Machine-learning estimates, not calculations

1. 3C-SiC (space group F-43m), complex of a Be_Si substitution and Ga in place of one Si atom: surrogate HSE06 (remark: shallow levels aren't counted) 0/-1 thermodynamic level (from VBM) 0.37 eV
2. HfO2 (space group Pca21), substitutional tellurium on the oxygen sublattice next to an extra, interstitial hafnium atom: ML-estimated HSE06 E_B (neutral) 0.82 eV